Estimates, from a fitted model

ML-estimated bulk modulus K [GPa]:
TlGa(SO4)2: 35.7
Yb7Hg6As3Bi6: 52
La2Co3Si5: 125
rhombohedral Ge₆Ni₃Sr (R-3m): 105
AgBi₆CFe₂O₁₄: 78
C₂MgO₆Rb₂: 49.8
Sr-Mn-Bi compound SrMn₂Bi₂: 37.1
tungsten germanide W₃Ge: 289
cubic ClFe (Im-3m): 37.3
B₄P: 186
lithium tungsten molybdenum oxide Li₀.₄W₀.₃Mo₀.₇O₃: 69
Bi₂O₇PbTe: 96